Machine-learning estimates, not calculations

CrB(010) covered by Mo2N(001) | estimated r2SCAN+rVV10 | interface separation energy 5.92 J m⁻²
ZrRu(110) covered by Mo2N(001) | estimated r2SCAN+rVV10 | interface separation energy 3.69 J m⁻²
ZrRu(100) covered by TaN(10-10) (P-6m2) | estimated r2SCAN+rVV10 | interface separation energy 3.91 J m⁻²
Pnma TiB(101) on Fm-3m VN(100) | estimated r2SCAN+rVV10 | interface separation energy 3.82 J m⁻²